orthorhombic MgLa2S3 [Immm, no. 71] by ML-r2SCAN -> bulk modulus 76 GPa
cubic CsRbGeCl6 [F-43m, no. 216] by ML-r2SCAN+rVV10 -> bulk modulus 17.0 GPa